Approximate values from a learned model for known or invented materials (not first-principles results).

[ML-r2SCAN+rVV10 with HSE06 band edges] Nb6C5(110) on top of BaSnF6(11-20) (remark: this method failed a lab check): Schottky barrier Φ_n = 0.68 eV